ML-r2SCAN predicts that Ni₂FeMgC (P4/mmm) has a permittivity at 633 nm (ε1) of -2.1.

ML-r2SCAN gives Sr$_{6}$TaAg$_{3}$Ge$_{4}$BiRh (P3m1) a permittivity at 633 nm (ε1) of 6.7.

ML-r2SCAN gives SrSc10Fe2PtRh11 (C2/m) a permittivity at 633 nm (ε1) of -2.8.

ML-r2SCAN gives Nb$_{3}$Au (Pm$\bar{3}$n) a permittivity at 633 nm (ε1) of -6.8.

ML-r2SCAN gives ScCu$_{4}$ZnGa$_{2}$ (P4/mmm) a permittivity at 633 nm (ε1) of -8.4.

ML-r2SCAN+rVV10 gives Ge$_{6}$As$_{5}$ (C2/m) a permittivity at 633 nm (ε1) of 10.4.

ML-r2SCAN predicts that HfCu4Si2Ir2W (P-4m2) has a permittivity at 633 nm (ε1) of 5.6.

ML-r2SCAN gives Rh$_{8}$Sc (I4/mmm) a permittivity at 633 nm (ε1) of -24.7.